| crystal | symmetry | system | functional | remark | E_form (EF at midgap) [eV] |
|---|---|---|---|---|---|
| monoclinic TaKS5 | P21/c | missing sulfur atom, growth conditions most conducive to defect formation | ML-r2SCAN with HSE06 band edges | further charges may be stable | 0.33 |